Approximate values from a learned model for possibly hypothetical materials:

ML-DFT (r2SCAN) gives amorphous Y75Pt13P12 oxide (remark: a learned potential made the glass) a static dielectric constant of 16.5.
ML-DFT (r2SCAN) predicts that glassy 70.8HfO₂-26.7TiO₂-2.6Nb₂O₅ (mol%) (remark: a learned potential made the glass) has a static dielectric constant of 21.6.
ML-DFT (r2SCAN) predicts that glassy 24.2Al₂O₃-41HfO₂-28.6SiO₂-6.2TiO₂ (mol%) (remark: a learned potential made the glass) has a static dielectric constant of 10.6.
ML-DFT (r2SCAN) predicts that amorphous Co60K26Si14 oxide (remark: a learned potential made the glass) has a static dielectric constant of 9.2.
ML-DFT (r2SCAN) gives glassy 31.7Bi₂O₃-30.9B₂O₃-37.4ZrO₂ (mol%) (remark: a learned potential made the glass) a static dielectric constant of 18.0.
ML-DFT (r2SCAN) predicts that glassy 39P₂O₅-30.5Ta₂O₅-30.5HfO₂ (mol%) (remark: a learned potential made the glass) has a static dielectric constant of 10.1.
ML-DFT (r2SCAN) gives amorphous Ge39Si30Te31 (remark: a learned potential made the glass) a static dielectric constant of 19.4.
ML-DFT (r2SCAN) gives glassy Ag₃₆S₄₁Se₂₃ (remark: a learned potential made the glass) a static dielectric constant of 18.6.
ML-DFT (r2SCAN) gives glassy 41.7In₂O₃-42.5SnO₂-11.8Ga₂O₃-3.9Al₂O₃ (mol%) (remark: a learned potential made the glass) a static dielectric constant of 14.9.
ML-DFT (r2SCAN) predicts that glassy Sn₂₅Hf₂₇Se₂₈Te₂₀ (remark: a learned potential made the glass) has a static dielectric constant of 25.1.
ML-DFT (r2SCAN) predicts that glassy Ge₀.₇₅Y₀.₂₂Mg₀.₀₃O₁.₁₃₂N₀.₄₈₅ (remark: a learned potential made the glass) has a static dielectric constant of 12.0.
ML-DFT (r2SCAN) gives glassy 68.1In₂O₃-25.2GeO₂-6.7ZrO₂ (mol%) (remark: a learned potential made the glass) a static dielectric constant of 15.5.